Surrogate-model predictions

ML-predicted hybrid DFT (HSE06) gives Al on Hf's site next to interstitial Cu in HfO2 (Pca21) a pairing energy (positive if bound) for neutral pair from neutral constituents of 5.12 eV.
estimated hybrid DFT (HSE06) predicts that interstitial H next to interstitial Li in 4H-SiC (P63mc) has a pairing energy (positive if bound) for Fermi energy at mid-gap of 0.8 eV.